Estimated by a model fitted to DFT

Crystal & Case & Functional & Binding energy E_b for neutral defects (positive means attraction) [eV] \\
\hline
α-Al2O3 & interstitial Na adjacent to a La-for-Al substitution & ML-predicted HSE06 hybrid DFT & 0.44 \\